| formula | space group | case | theory | result |
|---|---|---|---|---|
| Ni₄ZrMg | F-43m | - | ML-revTPSS | states at Fermi level 0.6 per eV per atom |
| MnCu₂GeS₄ | Pmn2₁ | for T = 300 K | ML-r²SCAN | median speed (heat carriers) 2.4 km/s |